Estimated by a model fitted to DFT

Compound & Space group & Case & Method & Result \\
\hline
gallium antimonide-I & - & complex formed by a substitutional indium impurity at the gallium site and a substitutional zinc impurity at the gallium site & ML-estimated HSE & binding energy (positive if they attract) (In_Ga(0) + Zn_Ga(-1) → In_Ga–Zn_Ga(-1)) -0.02 eV \\
β-gallia & C2/m & complex formed by a substitutional hafnium impurity at the gallium site and a potassium interstitial defect & ML-predicted HSE & binding energy (positive if they attract) (Fermi level at mid-gap) -0.34 eV \\